A fitted model's guesses for materials that may not exist (not first-principles results).

formula  symmetry  system  method  surface energy [J/m2]
orthorhombic VTe$_5$  Cmcm, no. 63  (010)-oriented surface  ML-r2SCAN+D4  0.1
rhombohedral CaMg$_2$Ni$_9$  R$\bar{3}$m, no. 166  (10$\bar{1}$1)-oriented surface  ML-r2SCAN  1.8
(103) tetragonal PrPd2P2 surface  I4/mmm  -  ML-PBEsol  1.0
trigonal HgReBr$_6$  P3$_1$12, no. 151  (0001)-oriented surface  ML-r2SCAN+rVV10  0.1
tetragonal Gd$_5$Sn$_3$O  I4/mcm, no. 140  (001)-oriented surface  ML-r2SCAN  1.0
Ni3As  Cmcm  (001) surface  ML-r2SCAN  1.5
Ba2ScZrS6  P21/c  (10-1) surface  ML-r2SCAN+rVV10  0.6
cubic ZrTaZn$_4$  F$\bar{4}$3m, no. 216  (100)-oriented surface  ML-r2SCAN  2.0